{"compound": "arsenic(0001)/lanthanum borate (011) junction", "method": "ML-r2SCAN+rVV10", "remark": "this method failed a lab check", "work of separation [J/m²]": 0.3}
{"compound": "P21/c La2SiO5(10-1) on P-4m2 AlGaAs2(100) [zincblende (110)]", "method": "ML-r2SCAN+rVV10", "remark": "this method failed a lab check", "work of separation [J/m²]": 1.2}
{"compound": "magnesium chloride (0001)/zinc antimonate (100) junction", "method": "ML-r2SCAN+rVV10", "remark": "this method failed a lab check", "work of separation [J/m²]": 0.2}
{"compound": "Pm-3m FeNi3(100) on Fm-3m Au(111), fit 4", "method": "ML-r2SCAN+rVV10", "remark": "this method failed a lab check", "work of separation [J/m²]": 3.4}